Properties predicted by machine learning (not simulated directly)

ML-r2SCAN+rVV10 with HSE06 band edges run on orthorhombic Sr2Ta2O7 (010) covered by tetragonal HgCdTe2 (100) [zincblende (110)] finished: valence-band edge of HgCdTe2 above that of Sr2Ta2O7 = 2.55 eV